Every entry in this file is a machine-learned estimate of what the listed functional would return, not a calculated or measured result. Some random noise has been added.

Note that the ML-estimated r2SCAN relaxed separation work (lower of the values for leaving the impurity on the film or on the substrate) for FeB-type TiSi(001) covered first with 1.3e15 Al atoms per square centimetre and then with Au(111) (remark: not checked against measurements) is 1.54 J/m².
Entry for the Bi(0001)-on-N-ended TaN(10-12) (tungsten carbide structure) interface carrying 5.8e14 atoms/cm² of F (remark: this method has passed no lab check, and failed one on pairs that react): ML-estimated r2SCAN+rVV10 work of separation (relaxed, with the impurity staying on whichever surface gives the lower energy) = 0.46 J/m².
The ML-estimated r2SCAN+rVV10 result for the relaxed separation energy per unit area of the In(101)/Al-ended γ-LiAlO2-type LiAlO2(101) stack with Si impurities at 9.6e14 cm⁻² between the layers (remark: this method failed a lab check: a work of adhesion's change between two substrates) is 1.30 J/m2.
The separation energy per unit area (after relaxation, impurity kept on the side that minimizes the energy) that ML-estimated r2SCAN assigns to TeO2(101) (paratellurite structure) coated with In(101), with 5.8e14 N atoms per square centimetre at the boundary (remark: not checked against measurements) is 0.2 J/m2.
Method: ML-estimated r2SCAN+rVV10; property: relaxed work of adhesion; structure: an overlayer of CoAl(110) on γ-LiAlO2-type LiAlO2(100) with C at 4.2 atoms per nm² at the buried interface (remark: this method failed a lab check: a work of adhesion's change between two substrates); value: 0.6 J/m2.
We report the ML-estimated r2SCAN interfacial work of separation for TiN(001) in contact with Mo-ended A15-type Mo3Si(110) across an interface containing Ti impurities at 1.3e15 cm⁻² (remark: not checked against measurements) as about 1.91 J/m2.
ML-estimated r2SCAN | a film of Ni(111) on baddeleyite-type ZrO2(001) with O at a dose of 9.9e14 cm^-2 at the interface (remark: not checked against measurements) | relaxed separation work | about 0.6 J/m2
With ML-estimated r2SCAN+rVV10, the work of adhesion (energy per area to part the interface into relaxed surfaces, leaving the impurity where the energy is lower) for Cu(001) on N-ended TaN(0001) (tungsten carbide structure) with 1.9 atoms/nm² of B where the two meet (remark: this method has passed no lab check, and failed one on pairs that react) is about 2.7 J/m².
For the Mo(110)/B-type pentoxide-type Nb2O5(111) interface with an amount of F equivalent to 1/2 ML (remark: this method failed a lab check: a work of adhesion's change between two substrates), the ML-estimated r2SCAN+rVV10 film-substrate work of separation (including relaxation, with the impurity remaining on the surface where it is more stable) is about 1.0 J/m².
Evaluating the relaxed separation work (lower of the values for leaving the impurity on the film or on the substrate) for a film of Ag(001) on ζ-Fe2N-type Mo2C(111) with 6.1e14 atoms/cm² of Ti at the interface (remark: not checked against measurements) with ML-estimated r2SCAN gives 2.6 J/m².
ML-estimated r2SCAN puts the work of adhesion (energy per area to part the interface into relaxed surfaces, leaving the impurity where the energy is lower) for an interface holding 9.0 atoms of F per square nanometre between Pt(001) and WO3(010) (monoclinic tungsten trioxide structure) (remark: not checked against measurements) at 0.7 J/m2.
According to ML-estimated r2SCAN, the relaxed work of separation (cost per unit area of detaching the film, with the impurity on the more favourable face) for Ru(0001)/Ta2O5(100) (B-type pentoxide structure) with 8.7e14 F atoms per square centimetre between film and substrate (remark: not checked against measurements) equals 0.40 J/m².
Q: What is the ML-estimated r2SCAN interfacial work of separation (both surfaces relaxed, impurity retained by the one that binds it more strongly) for the Au(001)-on-bixbyite-type Sc2O3(110) interface carrying 13.2 atoms/nm² of O (remark: not checked against measurements)? A: 0.6 J/m².
In this work, the interfacial work of separation for the Pt(001)/baddeleyite-type HfO2(-111) boundary decorated with a sheet density of 3.1e14 F atoms per cm² (remark: this method failed a lab check: a work of adhesion's change between two substrates) at the ML-estimated r2SCAN+rVV10 level is 1.6 J/m2.
Based on ML-estimated r2SCAN, the relaxed adhesion energy (work per area to split the interface, minimized over which surface keeps the impurity) for Sr(001) on Ti-ended TiB2(0001) (aluminium diboride structure) with 2.7e14 O atoms per square centimetre trapped beneath the film (remark: not checked against measurements) is estimated at about 1.5 J/m².
